Estimated by a model fitted to DFT

ML-predicted r2SCAN+rVV10 gives Im-3m V(110) on P-421c Pd4Se(100) a work of separation of 4.87 J/m².
ML-predicted r2SCAN+rVV10 predicts that Cu3Sn(001) (Pmmn) on top of calcium zirconate (010) (Pnma) (remark: this method failed a lab check: work of separation) has a work of separation of 0.83 J/m².